Read every value below as a machine-learned estimate of what the stated method would give, not as a calculation or measurement. Some random noise has been added.

In the case of the Zn/Si(110) interface with the Ti_i defect (remark: an idealized interface), the segregation energy (final minus initial energy as the dopant leaves the semiconductor interior for the best interface site) from ML-r2SCAN is about -1.5 eV.
Turning to Ni(001) on TiN(001) (rock salt structure) with F at a dose of 7.5e14 cm^-2 between them (remark: this method has passed no lab check, and failed one on pairs that react), the ML-r2SCAN+rVV10 interfacial work of separation (both surfaces relaxed, impurity retained by the one that binds it more strongly) amounts to 1.2 J/m2.
Within the ML-HSE06 approximation, the defect-pair binding energy (all species neutral, positive for attraction) for a single Cd atom replacing Sr directly beside Br at a site normally held by O in SrTiO3 (I4/mcm) takes the value 1.6 eV.
Evaluating the best-site segregation energy (interface minus semiconductor interior) for N occupying one Si site placed at the amorphous HfO1.22N0.52-on-SiGe(001) interface (remark: an idealized interface; a learned potential made the glass) with ML-r2SCAN gives -2.0 eV.
The table lists the ML-HSE06 binding energy (energy released when two neutral defects form a neutral pair) for the nearest-neighbour configuration of the W_i defect and one F atom in an interstitial position in hexagonal La2O3 as 3.9 eV.
The neutral-state binding energy that ML-HSE06 assigns to the nearest-neighbour configuration of an empty Mo lattice site and Ga occupying one Mo site in monolayer MoSe2 is about 0.7 eV.
ML-HSE06 puts the binding energy for the nearest-neighbour pair of Zr at an interstitial site and N on the O sublattice in quartz-type GeO2 (remark: all defects neutral) at 3.94 eV.
Next is the As-on-Ge substitution as a nearest neighbour of substitutional P on the Ge site in SiGe, ordered as zinc blende (the real alloy is random), where ML-HSE06 puts the neutral-pair binding energy at 0.3 eV.
